Mg2Ir3Si2 (Pbam), Ir and Si on each other's sites, charge: 0; ML-r²SCAN; antisite pair formation energy (nearby sites) 2.6 eV
Cu2Sb6Pd3Ru2O17 (R3c), Ru and O on each other's sites, charge: 0; ML-r²SCAN; antisite pair formation energy (nearby sites) 4.0 eV
RaGdF5 (C2/c), Gd and Ra on each other's sites, charge: 0; ML-r²SCAN+rVV10; antisite pair formation energy (nearby sites) 1.2 eV
La4AgAl3 (P4/mmm), Ag and La on each other's sites, charge: 0; ML-r²SCAN; antisite pair formation energy (nearby sites) 1.3 eV
sodium trithiocarbonate (C2/c), S and Na on each other's sites, charge: 0; ML-r²SCAN+rVV10; antisite pair formation energy (nearby sites) 2.6 eV
SrMgP3O2N5 (P21/c), P and N on each other's sites, charge: 0; ML-r²SCAN; antisite pair formation energy (nearby sites) 5.5 eV
Ti3CIr2 (Immm), C and Ir on each other's sites, charge: 0; ML-r²SCAN; antisite pair formation energy (nearby sites) 3.9 eV
Ni3Zn (P63/mmc), Zn and Ni on each other's sites, charge: 0; ML-r²SCAN; antisite pair formation energy (nearby sites) 0.1 eV
ordered Si0.75Sn0.25S2 (P-43m), S and Si on each other's sites, charge: 0; ML-r²SCAN; antisite pair formation energy (nearby sites) 4.9 eV
CuGeTeS4O4 (C2/m), Cu and Ge on each other's sites, charge: 0; ML-r²SCAN; antisite pair formation energy (nearby sites) 1.9 eV
ZnGa12As2Se13 (Cm), Zn and As on each other's sites, charge: 0; ML-r²SCAN; antisite pair formation energy (nearby sites) 2.0 eV
Pt4Ge (I41/amd), Pt and Ge on each other's sites, charge: 0; ML-r²SCAN; antisite pair formation energy (nearby sites) 1.6 eV
cubic double perovskite strontium magnesium tungstate, Mg and W on each other's sites, charge: 0; ML-r²SCAN; antisite pair formation energy (nearby sites) 4.0 eV
Fe2AlGe (Fm-3m), Al and Ge on each other's sites, charge: 0; ML-r²SCAN; antisite pair formation energy (nearby sites) -0.1 eV
NbFe2C2 (P-1), Nb and Fe on each other's sites, charge: 0; ML-r²SCAN; antisite pair formation energy (nearby sites) 1.4 eV
Co2SiP4 (Fd-3m), P and Si on each other's sites, charge: 0; ML-r²SCAN+rVV10; antisite pair formation energy (nearby sites) 1.1 eV
K2MgSn (P21/m), Mg and Sn on each other's sites, charge: 0; ML-r²SCAN; antisite pair formation energy (nearby sites) 1.1 eV
La5Ge4 (P41212), Ge and La on each other's sites, charge: 0; ML-r²SCAN; antisite pair formation energy (nearby sites) 4.0 eV
ordered Ge0.5Si0.5 (F-43m), Ge and Si on each other's sites, charge: 0; ML-r²SCAN; antisite pair formation energy (nearby sites) 0.0 eV
KUO2(NO3)3 (R-3c), K and U on each other's sites, charge: 0; ML-r²SCAN; antisite pair formation energy (nearby sites) 7.0 eV
Hf4C2Te (R-3m), Hf and Te on each other's sites, charge: 0; ML-r²SCAN; antisite pair formation energy (nearby sites) 5.0 eV
Sc5Sb3O (P63/mcm), Sb and Sc on each other's sites, charge: 0; ML-r²SCAN; antisite pair formation energy (nearby sites) 4.9 eV
SrTl2Au (Cmcm), Tl and Sr on each other's sites, charge: 0; ML-r²SCAN; antisite pair formation energy (nearby sites) 1.0 eV
Cs2Te2 (P63/mmc), Cs and Te on each other's sites, charge: 0; ML-r²SCAN+rVV10; antisite pair formation energy (nearby sites) 3.0 eV